Output of a DFT surrogate for real and hypothetical materials (not simulated directly):

| Compound | Symmetry | Functional | Result |
|---|---|---|---|
| Cs<sub>4</sub>SnTe<sub>2</sub>O<sub>2</sub> | Pnma | ML-r²SCAN+rVV10 | predicted minimum vertical gap between the valence and conduction bands 2.55 eV |
| CaCoCl4 | P3221 | ML-r²SCAN+U+rVV10 shifted to the HSE06 gap | 589 nm birefringence 0.0212 |